Estimates, from a fitted model

For each compound: ML-estimated Debye characteristic temperature [K]; ML-estimated shear modulus [GPa]; ML-estimated formation energy [eV/atom]; ML-estimated thermal conductivity λ [W/(m K)]; ML-estimated bulk modulus K [GPa]
Ba₀.₉₂Fe₃.₆Sb₁₂.₀₄Ru₀.₄, 287 53 -0.21 1.62 91
SiMo5P2 (space group I4/mcm), 460 117 -0.49 15.2 251
SrGa₀.₇Al₀.₃Ge, 275 35.6 -0.55 10.9 50
NdAgGa₃ (space group No. 139), 296 40.1 -0.51 27.3 81
K₃Eu₂Fe₄Sb₅, 189 18.4 -0.51 2.19 30.5
LaNi₀.₁Fe₀.₉Ge₃, 300 47.9 -0.54 10.9 93
Cu2Ge (space group Pnnm), 318 41.5 -0.02 56 118
Be₃Al₂Si₆S₁₈ (space group No. 192), 407 25.4 -1.00 2.78 58
Zr0.99Pt0.01O2, 583 96 -3.79 7.9 178
Co₂Ir, 406 121 0.01 66 247
GdRu₄O₈, 455 76 -1.62 4.64 212
CsZnP, 243 23.6 -0.54 2.59 34.1
Ba₃Sb₀.₄₉₇₅Bi₁.₄₉₂₅Se₀.₀₀₄Te₀.₀₀₆, 141 14.8 -1.11 0.67 27.7
Re₄Hg₃Se₁₆, 142 13.5 -0.23 1.35 28.9
Mg₃Tl₀.₀₂₉₈Bi₀.₄₆₇₇Sb₁.₄₉₂₅Te₀.₀₁ (space group No. 164), 205 14.8 -0.46 1.23 41.6
SrAl0.89Ga0.11Ge, 265 34.2 -0.55 10.7 49.7
CeTlP₂, 238 33.1 -0.83 2.55 67
HfRh₂Sb, 279 64 -0.88 11.1 187
Mn₂MoIr, 388 112 -0.20 20.1 201
PtPb₃, 130 17.9 -0.17 13.1 66
TbRuSe, 247 45.7 -1.07 6.4 113
Ga2GeS, 319 33.2 -0.43 4.01 68
SrIn₄Bi₁₂, 113 11.3 -0.14 6.2 40.5
Mo₃Sb, 373 96 -0.05 20.1 213
YPd₂Se, 209 32.0 -1.07 10.0 100
HfZnNi₂P₂ (space group No. 216), 360 68 -0.82 3.26 148
Ni₂La₂Ga₃, 253 30.7 -0.60 8.5 79
CuTa₂F₁₂, 227 15.0 -3.07 1.69 21.7
SrIrSi₃, 338 53 -0.64 21.3 109
FeSbAg, 224 29.3 0.01 9.6 80
Hf0.81Zr0.19N0.97O0.01 (space group Fm-3m), 446 165 -1.96 51 255
Zr5Ga3, 337 63 -0.59 5.2 108